Compound, Symmetry, Case, Functional, Result
C12H17NO7, C2, -, ML-r²SCAN+rVV10, valence-band density-of-states effective mass 10.3 m₀
Ti2NbPd, Cmcm, -, ML-r²SCAN, N(EF) 0.85 per eV per atom
NiSn2Fe9, R-3m, -, ML-r²SCAN, saturation magnetisation μ_0M_s 1.752 T
trigonal Sc₂HfAs₃, P3̄m1, "neutral V_Hf, Hf-rich", ML-r²SCAN, formation energy without structural relaxation 3.37 eV
tetragonal LaMgZnGe₂, I4̄m2, -, ML-r²SCAN, Poisson's ratio ν 0.283
Mg2Pt6P, R-3m, -, ML-r²SCAN, imaginary part of the dielectric constant due to interband transitions at 1.25 eV 33.8
triclinic Ba₃Y₄Ti₃P₂O₂₀, P1̄, -, ML-HSE06, high-frequency polarizability α∞ 47.0 Å³ per formula unit
hexagonal LaAg₂In, P6₃/mmc, -, ML-r²SCAN, width of the hyperbolic frequency range 0.000 eV
rhombohedral BiAl(BO₃)₂, R3̄, -, ML-r²SCAN, Fröhlich coupling constant α for holes 4.4
tetragonal ordered Mg₀.₅Zn₀.₅Se, P4̄m2, -, ML-r²SCAN, vibrational free energy F_vib at T = 100 K 26.9 meV atom⁻¹
AuTe2O6F2, P-1, -, ML-r²SCAN+rVV10, atomic volume 14.0 A^3/atom
orthorhombic AlCoO(LuO₃), Pnma, -, ML-r²SCAN, zero-point energy 69.8 meV atom⁻¹
orthorhombic Mg₃Pd₂Ga₉, Immm, -, ML-r²SCAN+rVV10, T_vis of a 10 nm film 12.3 %
monoclinic K₃Li₂In₂Sb₂Se₃, P2/c, -, ML-r²SCAN and r²SCAN+rVV10, highest longitudinal-optic (LO) polar mode frequency 349 1/cm
monoclinic TaOI₂, C2/m, at 300 K, ML-r²SCAN+rVV10, κ_lat (grain size 100 nm) 7.6 W/m·K
TaTe₄(100) on a Cu(100) substrate, -, -, ML-r²SCAN+rVV10, work function of TaTe₄ minus that of Cu 0.19 eV
orthorhombic Fr₂CuBr₂Cl₂, Cmce, -, ML-r²SCAN+rVV10, saturation magnetisation μ_0M_s 0.021 T
hexagonal TiMoCP, P6₃mc, -, ML-r²SCAN, average interband ε₂ between 800 and 2500 nm 31.9
monoclinic Hf₃₂Mg₆CuNi₃Ag₂, Pm, -, ML-r²SCAN, imaginary part of the dielectric constant due to interband transitions at 1.5 eV 29.9
trigonal ZnGeSeO₆, P312, -, ML-r²SCAN, ionic permittivity 8.7
rhombohedral Pr₂Rh₃Si, R3̄m, -, ML-r²SCAN, reflectivity at 450 nm 53.7 %
monoclinic Co₃BiO₈, Cc, -, ML-r²SCAN+U shifted to the HSE06 gap, optical birefringence at 589 nm 0.47
ScRh₃(100) on a Tc(0001) substrate, -, -, ML-r²SCAN+rVV10, work function of ScRh₃ minus that of Tc 0.16 eV
Ba5Cd4Sb18Au15S6, Cm, -, ML-r²SCAN, atomization energy per atom with SOC 3.26 eV atom⁻¹